Td-WTe2/h-BN monolayer
functional: ML-r2SCAN+rVV10
Wad (unrelaxed): 0.25 J/m2

InSb (space group P6_3mc), interstitial Sb (Sb_i)
functional: ML-r2SCAN+rVV10 with HSE06 band edges
remark: further charges may be stable
(+1/0) defect level above the top of the valence band: 0.26 eV

Zr4In2C3Bi2 (space group P-3m1), (0001) surface
functional: ML-r2SCAN+rVV10
surface energy per unit area: 0.23 J/m2

Ca2RhNbO6 (space group I4/m)
functional: ML-GW (G0W0 from r2SCAN)
predicted E_gap: 2.32 eV

Mg2Bi2O5 (space group P2_1/m)
functional: ML-hybrid DFT (HSE06)
formation energy per atom: -1.81 eV atom⁻¹

Sr3In2P4 (space group C2/c), Sr/In site exchange, charge: 0
functional: ML-r2SCAN+rVV10
antisite pair formation energy (nearby sites): 2.54 eV

TiO2 (101) [I4_1/amd]/cubic Cu (111) junction
functional: ML-r2SCAN+rVV10
remark: this method failed a lab check
work of separation W_sep: 1.03 J/m2

bilayer CoI2
functional: ML-r2SCAN+rVV10
remark: this method failed a lab check
ideal work of separation: 0.217 J/m2

Pnma ZrPtGe(100) on Fm-3m Cs2PbCl6(111)
functional: ML-r2SCAN+rVV10 with HSE06 band edges
remark: this method failed a lab check
Ec − EF at the interface: -0.40 eV

trigonal MgI2 (0001)/orthorhombic FeSe2 (101) heterostructure
functional: ML-r2SCAN+rVV10 with HSE06 band edges
ΔEv (MgI2 relative to FeSe2): -1.44 eV

MgB4As4Te (space group C222_1), carriers: holes
functional: ML-HSE06 with spin-orbit coupling where it matters, averaged at 300 K, over all directions
average hole effective mass (HSE06): 0.36 m_e

CaTi0.75Ge0.25O3–SrHf0.75Ti0.25O3 heterointerface on a (001) KTa0.5Sb0.5O3 substrate
functional: an ML model of a dielectric-dependent hybrid + spin-orbit coupling
remark: this method failed a lab check
ΔEv (CaTi0.75Ge0.25O3 relative to SrHf0.75Ti0.25O3): 0.32 eV